Machine-learning estimates for possibly hypothetical materials.

| formula | method | remark | Schottky barrier Φn [eV] |
|---|---|---|---|
| interface between ZrNi and O-terminated diamond(110) | ML-r²SCAN with HSE06 band edges | this method failed a lab check | 3.4 |
| interface between La₂Ni₃ and Ge(111) | ML-r²SCAN with HSE06 band edges | this method failed a lab check | 0.5 |
| interface between ZrGe₂ and ZnO(101̄0) | ML-r²SCAN with HSE06 band edges | this method failed a lab check | -0.3 |
| ZrZn2 on 6H-SiC(000-1) | ML-r²SCAN with HSE06 band edges | this method failed a lab check | 1.4 |
| NiBi2 on CdTe(110) | ML-r²SCAN with HSE06 band edges | this method failed a lab check | 0.3 |
| interface between YIr and AlGaN₂(0001) | ML-r²SCAN with HSE06 band edges | this method failed a lab check | 1.2 |
| interface between YIr and AlGaAs₂(001) | ML-r²SCAN with HSE06 band edges | this method failed a lab check | 0.6 |
| interface between CoGa₃ and Cd₂SeTe(110) | ML-r²SCAN with HSE06 band edges | this method failed a lab check | 0.0 |
| interface between TaSi₂ and β-Ga₂O₃(100) | ML-r²SCAN with HSE06 band edges | this method failed a lab check | 0.4 |
| interface between Zr₂Ni and ZnO(101̄0) | ML-r²SCAN with HSE06 band edges | this method failed a lab check | -0.3 |
| interface between SrVO₃ and 4H-SiC(0001̄) | ML-r²SCAN with HSE06 band edges | this method failed a lab check | 2.5 |
| interface between RhSn₂ and ZnS(001) | ML-r²SCAN with HSE06 band edges | this method failed a lab check | 1.6 |